Estimates, from a fitted model

# ML-estimated melting temperature T_m [K]; ML-estimated atomic volume [Å³]; ML-estimated formation enthalpy [eV atom⁻¹]
Eu1 I6 K3, 824 45 -1.6
Zr(SO3)2, 964 14.8 -2.1
Mg2Ge5, 772 21 -0.07
Ce1 Mn2, 1245 18.2 -0.13
Rb4TiSn2Br16, 625 35 -1.4
I6 Mg1 Zn2, 689 37 -0.9
CdTeSeO6, 1061 14.2 -1.1
Cd1 Cu2 Fe1 Se4, 1021 23 -0.39